Provenance: each value below was estimated by a machine-learned model emulating the named method, and none was calculated or measured. Some random noise has been added.

The short answer is that the ML-estimated r2SCAN interface segregation energy (referenced to the dopant inside the semiconductor, negative if the best interface site attracts it) for an extra N atom between lattice sites at the buried interface of ScGe-covered SiGe(110) (remark: an idealized interface) is about -2.3 eV.
[ML-estimated r2SCAN] The bulk-to-interface segregation energy for the Ta interstitial at an interface site in the Ir2Si/Si(110) stack (remark: an idealized interface) is -2.8 eV.
The ML-estimated r2SCAN result for the interfacial segregation energy of P substituting for Ge at the interface between ZrPt3 and Ge(110) (remark: an idealized interface) is about -1.4 eV.
With ML-estimated r2SCAN, the segregation energy per dopant atom for an extra H atom between lattice sites at the interface between Zr5Ge3 and Si(110) (remark: an idealized interface) is -1.3 eV.
Method: ML-estimated r2SCAN; property: segregation energy (dopant energy at the best interface site minus that inside the semiconductor); structure: interstitial Ag at the plane of contact between Nb3Sn (relaxed from COD 1523423) and Si(001) (remark: an idealized interface); value: -2.4 eV.
System: the RhGa/Si(001) heterointerface hosting In on the Si sublattice (remark: an idealized interface); functional: ML-estimated r2SCAN; segregation energy (negative when the best interface site is more stable than a site inside the semiconductor): -1.19 eV.
For a system consisting of Sb on the Si sublattice at an interface site in the Y5Sn3/Si(001) stack (remark: an idealized interface), the ML-estimated r2SCAN minimum segregation energy (interface minus semiconductor interior, at the most favourable site) is about -1.71 eV.
Estimated interface segregation energy (referenced to the dopant inside the semiconductor, negative if the best interface site attracts it) for the F interstitial at the buried interface of CoAl-covered Si(001) (remark: an idealized interface) (ML-estimated r2SCAN): about -2.3 eV.
Estimated segregation energy (dopant energy at the best interface site minus that inside the semiconductor) for the Be/Si(110) heterointerface hosting a substitutional Mg atom (remark: an idealized interface) (ML-estimated r2SCAN): -2.7 eV.
